# Machine-learning estimates (not calculations)

Within ML-r2SCAN, ScPdSn₉ in P6₃/mmc, #194 is found to have a root mean square (RMS) electron velocity on the Fermi surface of 6.6 ×10⁵ m/s.
Within ML-r2SCAN, MgNbSi in Pnma, #62 is found to have a root mean square (RMS) electron velocity on the Fermi surface of 4.1 ×10⁵ m/s.